Estimates, from a fitted model

Thanks — so Sc₃TaCoSi₃Ge has an ML-estimated Debye temperature θ_D of 447 K, right?